Rough figures, taken from calculations and perturbed at random

Ge, Sn_Ge with a neighbouring V_Ge with charge -1, diamond-cubic, unpaired electrons: 1 by approximate r2SCAN (remark: At the lowest form or the saddle a carrier is only weakly bound, and spreads over much of the supercell; The program warned of excitonic_instability at the lowest form or on the highest hop, so an electronic state may not be the lowest) -> hopping barrier for long-range diffusion (in all three dimensions) 0.98 eV
WS2 (P63/mmc), Fe migration by the interstitial mechanism, bulk 2H, charge 0, unpaired electrons: 2 by approximate HSE06 -> migration barrier (within the (0 0 1) plane) 0.59 eV
TiN (Fm-3m), In_Ti + V_Ti complex, rock-salt by approximate r2SCAN -> migration enthalpy (in all three dimensions) 3.92 eV
MgO, -2 state of Cd_Mg with a neighbouring V_Mg, rock-salt by approximate r2SCAN -> migration enthalpy (in all three dimensions) 2.11 eV
MoS2 (P63/mmc), mobile interstitial Cl in the +1 charge state, bulk 2H by approximate HSE06 -> energy barrier for diffusion (excluding formation) (within the (0 0 1) plane) 0.3 eV
rhombohedral LiTaO3, diffusing As interstitials carrying total charge +5 by approximate r2SCAN (remark: The lowest form's or the saddle's largest moves, in the smaller cell and then in HSE06, add up to over 0.8 Å, so HSE06's value is less sure) -> long-range migration barrier (in all three dimensions) 3.48 eV
SiGe, ordered as zinc blende (the real alloy is random), Hf_int in charge state 0, unpaired electrons: 2 by approximate r2SCAN (remark: If the spin changes on the way, to 0 unpaired electrons, the barrier in HSE06 could be as low as 1.75 eV) -> energy barrier for diffusion (excluding formation) (in all three dimensions) 2 eV
Cu (Fm-3m), vacancy-assisted diffusion of substitutional vanadium on Cu sites, fcc by approximate r2SCAN -> E_mig for 3D diffusion 0.64 eV